Rough figures, taken from calculations and perturbed at random

| formula | symmetry | system | functional | remark | result |
|---|---|---|---|---|---|
| TiO2 | P42/mnm | diffusing Ar interstitials with charge 0, rutile | approximate HSE06 | In r2SCAN a form with the displaced host atom further from the guest, or the host further rearranged, lies up to 0.3 eV below the lowest compact form | kinetic barrier to long-range diffusion (along [0 0 1]) 0.58 eV |
| Si3N4 | P63/m | Ca migration by the interstitial mechanism, β-phase, charge +2 | approximate r2SCAN | - | long-range migration barrier (along [0 0 1]) 0.02 eV |
| GaSb | - | +2 state of interstitial Mg atoms, zinc-blende | approximate r2SCAN | - | hopping barrier for long-range diffusion (in all three dimensions) 0.8 eV |
| GaP | - | vacancy-mediated Ge_Ga (V_Ga partner) carrying total charge -2, zinc-blende | approximate r2SCAN | - | diffusion barrier (in all three dimensions) 2.5 eV |
| ZnS | F-43m | migration of interstitial K, zinc-blende, charge +1 | approximate HSE06 | The lowest form's or the saddle's largest moves, in the smaller cell and then in HSE06, add up to over 0.8 Å, so HSE06's value is less sure | activation energy for migration (in all three dimensions) 0.57 eV |
| Mo | Im-3m | interstitial F atom, bcc | approximate r2SCAN | - | energy barrier for diffusion (excluding formation) (in all three dimensions) 0.57 eV |
| ZnSe | F-43m | Sb atom at an interstitial site carrying total charge +1, zinc-blende | approximate HSE06 | - | migration barrier (in all three dimensions) 1.43 eV |
| BAs | F-43m | Mn on interstitial sites in charge state +1, zinc-blende, unpaired electrons: 4 | approximate HSE06 | - | energy barrier for diffusion (excluding formation) (in all three dimensions) 1.94 eV |
| TiN | Fm-3m | Ta_Ti with a neighbouring V_Ti, rock-salt | approximate r2SCAN | - | kinetic barrier to long-range diffusion (in all three dimensions) 4.55 eV |
| Sc2O3 | - | diffusing H interstitials with charge -1, bixbyite | approximate r2SCAN | - | diffusion barrier (in all three dimensions) 2.28 eV |
| fcc Ni | - | vacancy-assisted Au on Ni sites (with V_Ni) | approximate r2SCAN | - | long-range migration barrier (in all three dimensions) 1.44 eV |
| YF3 | - | Pd_int with charge +2, orthorhombic, unpaired electrons: 2 | approximate r2SCAN | If the spin changes on the way, to 0 unpaired electrons, the barrier in HSE06 could be as low as 1.63 eV | hopping barrier for long-range diffusion (along [0 1 0]) 2.41 eV |